In place of calculations or measurements, all entries below give a machine-learned model's estimate of what the named method would yield. Some random noise has been added.

For reference, the ML-HSE06 overall binding energy for a vacancy with one C and two As on neighbouring lattice sites in silicon (Si) (remark: all defects neutral) is 3.85 eV.
Q: What is the ML-HSE06 binding energy E_b (energy released on pairing) for neutral pair from neutral constituents for N on O's site next to interstitial Hf in MgO (Fm-3m)? A: 5.88 eV.
Within the ML-HSE06 approximation, the attachment energy (one extra neutral interstitial joining a neutral cluster, positive if bound) for an extra Mn atom between lattice sites added to a vacancy whose nearest neighbours include one Zn in diamond-cubic Ge (Fd-3m) takes the value 2.8 eV.
Density functional theory with ML-r2SCAN puts the relaxed adhesion energy (work per area to split the interface, minimized over which surface keeps the impurity) for a film of RuAl(110) on MoB2(10-14) (rhombohedral MoB2 structure) with a sheet density of 6.4e14 Cl atoms per cm² at the interface (remark: not checked against measurements) at 0.51 J m⁻².
If ML-HSE06 is used for a sodium–zinc defect pair (Na_Si–Zn_Ge) in zinc-blende SiGe (an ordered alloy), the resulting pairing energy for neutral pair from neutral constituents (energy cost of separating the pair) is about 1.6 eV.
In ML-r2SCAN, the interfacial dopant segregation energy associated with In at a site normally held by Si placed at the TaB2-on-Si(100) interface (remark: an idealized interface) is -0.1 eV.
The value we adopt for the ML-r2SCAN interfacial work of separation (both surfaces relaxed, impurity retained by the one that binds it more strongly) of the CuZn(110)-on-N-terminated TaN(0001) (tungsten carbide structure) interface carrying Cl at 9.4 atoms per nm² (remark: not checked against measurements) is 0.2 J m⁻².
For In occupying one Si site at the interface of V3Si on SiGe(100) (remark: an idealized interface), ML-r2SCAN gives the minimum segregation energy (interface minus semiconductor interior, at the most favourable site) as -0.8 eV.
The ML-r2SCAN functional places the energy of segregation (dopant at the optimal interface site minus dopant in the semiconductor) for Mg substituting for Si at the plane of contact between Sc5Si3 (Mn5Si3 type) and Si(111) (remark: an idealized interface) at -1.5 eV.
Within ML-HSE06, the binding energy of the complex (neutral pair from neutral constituents, > 0 is attractive) for the complex formed by a substitutional Zn impurity at the Si site and Li at an interstitial site in zinc-blende Si0.5Ge0.5 (an ordered alloy) comes to 1.6 eV.
When one Zn atom in an interstitial position at the plane of contact between Ca5Ge3 (relaxed from COD 1525750) and Si(100) (remark: an idealized interface) is treated with ML-r2SCAN, the segregation energy per dopant atom is -1.3 eV.
For reference, the ML-HSE06 pairing energy (neutral defects, positive = bound) for Y on Si's site next to interstitial Mn in beta-Si3N4 (P63/m) is about 4.38 eV.
